La8SbSi2 (C2/m, #12) by ML-r²SCAN => solar-weighted absorptance of an optically thick sample 40 %
C10H10K2Si8S2 (P21/c, #14) by ML-r2SCAN+rVV10 => predicted minimum direct band gap 3.7 eV
CeGaOS2 (C2/m, #12) by ML-r2SCAN and r2SCAN+rVV10 => optical index n 2.5
Ba2Ag4Mg3In (P-4m2, #115) by ML-r²SCAN => solar-weighted absorptance of an optically thick sample 27 %